compound, space group, method, hole mass [m_0]
I2Sr3Sb4, P2_1/c, ML-r2SCAN+rVV10, 0.8